A fitted model's guesses for materials that may not exist:

At the ML-r2SCAN+rVV10 level, amorphous Ta-Si-O-N (cation ratio Ta:Si = 83:17, N/(N+O) = 0.11) (remark: a learned potential made the glass) shows an elastic modulus (E) of 98 GPa.

At the ML-r2SCAN meta-GGA level, Cu–Ti–Zr–B glass (32 at.% Cu, 22 at.% Ti, 11 at.% Zr and 35 at.% B) (remark: a learned potential made the glass; the modulus is about 15% above a fully relaxed glass's) shows an elastic modulus (E) of 159 GPa.

At the ML-r2SCAN+rVV10 level, amorphous Si-Ba-Ca-O-N (cation ratio Si:Ba:Ca = 64:22:14, N/(N+O) = 0.26) (remark: a learned potential made the glass) shows an elastic modulus (E) of 77 GPa.

At the ML-r2SCAN+rVV10 level, amorphous Si–O–H (85 at.% Si, 5 at.% O and 10 at.% H, mass density 2.280 g cm⁻³) (remark: a learned potential made the glass) shows an elastic modulus (E) of 103 GPa.

According to ML-r2SCAN+rVV10, amorphous Y–C–O (73 at.% Y, 21 at.% C and 6 at.% O, mass density 2.502 g cm⁻³) (remark: a learned potential made the glass) has an elastic modulus (E) of 67 GPa.

According to ML-r2SCAN+rVV10, amorphous TaHfLaOx (Ta:Hf:La = 77:18:5) (remark: a learned potential made the glass) has an elastic modulus (E) of 97 GPa.

At the ML-r2SCAN+rVV10 level, amorphous Nb0.72K0.28Ox (remark: a learned potential made the glass) shows an elastic modulus (E) of 46.0 GPa.

At the ML-r2SCAN+rVV10 level, amorphous S61Ca23Sn10Bi6 oxide (remark: a learned potential made the glass) shows an elastic modulus (E) of 45.9 GPa.

According to ML-r2SCAN+rVV10, amorphous Nb–Ge–S (34 at.% Nb, 28 at.% Ge and 38 at.% S) (remark: a learned potential made the glass) has an elastic modulus (E) of 83 GPa.

According to ML-r2SCAN+rVV10, amorphous Si–Te–Se (52 at.% Si, 20 at.% Te and 28 at.% Se) (remark: a learned potential made the glass) has an elastic modulus (E) of 31.7 GPa.

According to ML-r2SCAN+rVV10, amorphous Si0.4Zn0.36Sn0.24Ox (remark: a learned potential made the glass) has an elastic modulus (E) of 86 GPa.

According to ML-r2SCAN+rVV10, amorphous Fe78Mg22 oxide (remark: a learned potential made the glass) has an elastic modulus (E) of 107 GPa.